| crystal | symmetry | case | theory | remark | result |
|---|---|---|---|---|---|
| GdAsN | P4₂/mmc | - | ML-r2SCAN | - | C44 28.6 GPa |
| Mg₂ZrTi₃ | P4/mmm | - | ML-r2SCAN | - | ΘD 392 K |
| Ti₆Au₂ON | Fm3̄m | - | ML-r2SCAN | - | interband ε2 at 0.5 eV 36.0 |
| serrabrancaite (MnPO₄·H₂O) | - | - | ML-r²SCAN+U+rVV10 | - | universal anisotropy index A^U 2.01 |
| HfNi₂Cu | P4/mmm | - | ML-r2SCAN | - | interband ε2 at 5 eV 9.5 |
| In₀.₈₁₂₅Ga₀.₁₈₇₅As₀.₀₆₂₅P₀.₉₃₇₅/InₓAl₁₋ₓAs (x = 0.4375) on InP(001) | - | - | ML-HSE06 with spin–orbit coupling | - | predicted bandgap of In₀.₄₃₇₅Al₀.₅₆₂₅As 1.53 eV |
| Sr₆EuBO₁₅ | Ibca | - | ML-r²SCAN+rVV10 shifted to the HSE06 gap | - | direct absorption onset at α = 1 μm⁻¹ 2.57 eV |
| SrNaAsO4 | Cmcm | (010) surface, from the bulk band edges | ML-r2SCAN | - | EA 2.60 eV |
| Np₄CuC₂S | P6̄m2 | - | ML-r2SCAN | - | minimum unscreened ħω_p over polarizations 1.11 eV |
| Zn₃BeTe₄ | I4̄2m | Hᵢ center, Δμ at the growth limit of lowest defect ΔHf | ML-r²SCAN+rVV10 with HSE06 band edges | further charges may be stable | formation energy (charge +1, Fermi level at VBM) 1.41 eV |
| Na₃NbO₄ | P2/c | - | ML-r²SCAN+rVV10 | - | volume per atom 11.8 Å3/atom |
| Al₂HfMo | F4̄3m | - | ML-r2SCAN | - | lowest bulk plasmon energy 17.4 eV |
| MnZnGe₂ | Pmm2 | - | ML-r2SCAN | - | magnetic moment 0.001 Bohr magnetons per atom |
| Ti₃Mo₂Au | P4/mmm | - | ML-r2SCAN | - | imaginary part of the dielectric function at 633 nm 24.5 |
| Nb₂SiPd₂AuSe₁₀ | C2/m | - | ML-r²SCAN+rVV10 | - | bulk modulus under hydrostatic loading 32 GPa |
| P-6m2 NbN(10-11) on Pm-3m TlCl(110) | - | - | ML-r²SCAN+rVV10 | - | interface dipole Δ 0.11 eV |
| PbPt₃O₇ | R3̄ | - | ML-r²SCAN and PBEsol | - | refr. index 2.86 |
| rhombohedral KErTe₂(0001) grown on cubic BeTe(110) | - | - | ML-r²SCAN+rVV10 | - | minimum distance across the interface d_min 3.43 angstrom |
| Ca₈Te₅N₂ | C2/m | - | ML-r²SCAN+rVV10 | - | predicted SOC-corrected band gap 1.51 eV |
| Mg₃ZrBe₂O₇ | Pm | - | ML-r²SCAN and HSE06 | - | birefringence δ 0.051 |
| CoGeNb₂O₈ | C2/m | evaluated at temperature T = 300 K | ML-r²SCAN+U | - | lattice thermal conductivity κL 7.0 W/mK |
| NiIr₂O₅ | Cmc2₁ | - | ML-r²SCAN+U | - | spin polarization P at the Fermi energy 3 % |
| Rh₁₁PdO₁₈ | P3 | - | ML-r²SCAN+U | - | mass density 7.91 g/cm3 |
| Ba₆Zn₇H₂₆ | Immm | - | ML-r²SCAN+U | - | volume per atom 13.0 Å3/atom |